Estimates, from a fitted model

# ML-estimated modulus of elasticity [GPa]; ML-estimated atomic volume Ω [Å³]; ML-estimated formation enthalpy [eV/at.]; ML-estimated bulk modulus [GPa]
Tl-Al compound Tl0.7Al0.3 19.8, 25.7, 0.07, 39
DyGe2Ni10 202, 12.35, -0.35, 180
hafnium titanium tungsten carbide HfTiWC3 480, 10.99, -0.76, 280
Ti2Zr3B2N3 382, 11.66, -1.53, 220
WCo2 339, 12.14, -0.02, 280
Ta-Mn compound Ta0.33Mn2.67 210, 12.80, -0.08, 140
hafnium cobalt ruthenium antimonide HfCo0.96Ru0.04Sb 205, 18.35, -0.71, 140
Ti6CrSiO4 254, 11.79, -2.04, 190